Surrogate-model predictions for materials that may not exist (not calculations).

ML-r2SCAN meta-GGA gives a-Sn0.88Si0.12Ox (remark: a learned potential made the glass) a static dielectric constant ε_0 of 13.5.

an ML model of a dielectric-dependent hybrid+SOC gives the La0.5Bi0.5Ga0.75In0.25O3–LaAl0.75Lu0.25O3 heterointerface, pseudomorphic on SrTiO3(001) (remark: this method failed a lab check) a conduction-band edge of LaAl0.75Lu0.25O3 above that of La0.5Bi0.5Ga0.75In0.25O3 of 1.58 eV.

ML-r²SCAN+rVV10 predicts that amorphous Sn76Zn13In11 oxide (remark: a learned potential made the glass) has an energy of formation ΔE_f of -1.73 eV/atom.

an ML model of a dielectric-dependent hybrid+SOC predicts that the La0.5Y0.5LuO3–La0.5Bi0.5In0.5Lu0.5O3 heterointerface, pseudomorphic on KTaO3(001) (remark: this method failed a lab check) has a conduction-band edge of La0.5Bi0.5In0.5Lu0.5O3 above that of La0.5Y0.5LuO3 of -1.97 eV.

ML-r2SCAN meta-GGA gives N1 O1 Ti4 in P2/m a bulk elastic modulus of 196 GPa.

ML-r2SCAN meta-GGA gives Li8 S6 Th1 in R-3 an effective mass of holes of 1.53 m_0.

ML-r²SCAN+rVV10 predicts that CaAl2SiS6 in C222 has an estimated electronic band gap of 3.40 eV.

ML-r2SCAN meta-GGA predicts that I dissolved in Al at 600 K has a segregation free energy at grain boundaries (ΔF_seg) of -1.79 eV.

ML-r²SCAN, quasi-harmonic to first order predicts that Ba3 Mg1 Tl1 in Pmc2_1 has a direction-averaged linear expansion coefficient α_L(300 K) computed with the r2SCAN functional of 20.6 10⁻⁶/K.

ML-r2SCAN meta-GGA predicts that Zr2Ir3AlGe in R3m has an estimated electronic band gap of 0.82 eV.

ML-r2SCAN meta-GGA predicts that Fe3 Ni1 Pt2 in C2/m has an unscreened plasma frequency of 5.29 eV.

ML-r²SCAN and r²SCAN+rVV10 gives Ag6 Cd5 Mg2 Sn3 Te16 in Pmn2_1 a high-frequency dielectric constant of 8.8.

ML-r²SCAN+rVV10 gives Br3 Cl2 H1 K6 in C2/m a m_e* of 0.85 m_0.

ML-HSE06+SOC gives the In0.9375Ga0.0625As–AlAs0.125Sb0.875 heterointerface, pseudomorphic on InP(110) (remark: this method failed a lab check) a conduction-band edge of AlAs0.125Sb0.875 above that of In0.9375Ga0.0625As of 0.85 eV.

ML-r²SCAN with HSE06 band edges gives 6H-SiC (0001) covered by Ti (remark: this method failed a lab check) an n-type Schottky barrier height of 0.94 eV.

ML-HSE06 hybrid DFT gives Rb2Mn(SO4)2·6H2O in P21/c an estimated electronic band gap of 5.40 eV.

ML-TASK gives Hf3 Lu4 O12 in P-1 an estimated electronic band gap of 6.11 eV.

ML-r²SCAN+rVV10 predicts that Ge1 S5 Sn4 in Cmmm has a formation energy from the elements of -0.37 eV/atom.

ML-r²SCAN+rVV10 with HSE06 band edges gives Tl(0001) on Li3PO4(110) (lithiophosphate structure) an n-type Schottky barrier height of 4.40 eV.

ML-r²SCAN+rVV10 gives amorphous Sc36P36Ti28 oxide (remark: a learned potential made the glass) a Young modulus of 87 GPa.

ML-r2SCAN meta-GGA gives Ag1 Ca1 P1 in Pnma (remark: without LO-TO splitting) a highest phonon wavenumber at q = 0 (without LO–TO splitting) of 286 cm-1.

ML-HSE06 hybrid DFT gives H1 O1 Tm1 in Pnma (remark: 4f levels left out) an estimated electronic band gap of 4.25 eV.

ML-r²SCAN+rVV10 gives a-Al0.42Pb0.34Zr0.24O1.45 (remark: a learned potential made the glass) a volumetric mass density of 5.79 g/cm3.

ML-r2SCAN meta-GGA gives amorphous B51Mg35Al14 oxide (remark: a learned potential made the glass) a static dielectric constant ε_0 of 6.45.

ML-BEEF-vdW, on RPBE's structures gives a (100) slab of Al8 Cu1 Zr4 in F-43m a BEEF-vdW adsorption energy of CO of -1.91 eV.

ML-r²SCAN+rVV10 with HSE06 band edges predicts that the HfSiS/1L MoSSe (Se side down) contact (remark: this method failed a lab check) has an n-type Schottky barrier height of 1.17 eV.

ML-r²SCAN+rVV10 gives Bi3 P1 Y4 in Cmmm an estimated electronic band gap of 0.00 eV.

ML-r²SCAN with HSE06's shift predicts that amorphous Ta53W27Mo20 oxide (remark: a learned potential made the glass; this method failed a lab check) has an estimated Tauc optical gap of 4.04 eV.

ML-r²SCAN+rVV10 predicts that Ge2SeS2 in Cc has a bulk elastic modulus of 12.5 GPa.

ML-r2SCAN meta-GGA predicts that Co1 Ni5 S8 in F-43m has an estimated electronic band gap of 0.00 eV.

ML-HSE06+D3 gives BeIn2Si5S15 in I4/mmm an estimated electronic band gap of 2.98 eV.

ML-HSE06 hybrid DFT gives amorphous Al54Si40Y6 oxynitride with 40% N (remark: a learned potential made the glass) an estimated bandgap with tail states of 4.23 eV.